Formula, Space group, System, Functional, Result
Ba3AsN, "P2_1/c, no. 14", -, ML-r2SCAN+rVV10, predicted slope of the minimum direct gap vs. ln(V/V0) 1.0 eV
HgGa2S4, "I-4, no. 82", -, ML-r2SCAN+rVV10, vibrational free energy F_vib at T = 1000 K -371 meV/atom
C15b Laves phase CaMgNi4, -, -, ML-r²SCAN, product of electrical resistivity ρ and carrier mean free path λ 13 ×10⁻¹⁶ Ω m²
Ga8AlLu2, "C2/m, no. 12", -, ML-r²SCAN, Young's modulus (Y) 80 GPa
CaLaBiFeN6, "Cmm2, no. 35", at 300 K, ML-r2SCAN+U, lattice component of thermal diffusivity 0.9 mm²/s
Y2O(GeN2)2, "C2/c, no. 15", -, ML-r²SCAN, Poisson's ratio (μ) 0.28
Cd2VO3(PO4), "Cm, no. 8", -, ML-r2SCAN+U and HSE06, largest squared electromechanical coupling coefficient for thickness vibration 17.8 %
Ag2Mn2CP2, C2/m, -, ML-r²SCAN, average elastic wave velocity vm 2.5 km/s
Sr2UIn3P3O17, "P-1, no. 2", -, ML-r²SCAN, atomic volume 13 Å3/atom
Ba4Ca6Mg6Zn3Pd, "P4/mmm, no. 123", -, ML-r²SCAN, minimum reflectance of the dip 52 %
AgZnScF6, P-31c, -, ML-r2SCAN + spin-orbit coupling, r2SCAN+SOC band gap 3.1 eV
La2Rh3NiGe4, "P-4m2, no. 115", -, ML-r²SCAN, hyperbolic bandwidth 0.00 eV
HfSc2, "P6_3/mmc, no. 194", -, ML-r²SCAN, longitudinal speed of sound 4.6 km/s
Fr2MnSnTe5Se5, "P222_1, no. 17", -, ML-r²SCAN, "lowest energy among non-FM spin configurations, referenced to FM -13 meV per magnetic atom"
Al(IO3)3, "P6_3, no. 173", -, ML-r2SCAN shifted to the HSE06 gap, Abbe number Vd 29
BaAgO2, "Pmma, no. 51", -, ML-r²SCAN, spectral reflectance R(λ) at 650 nm 44 %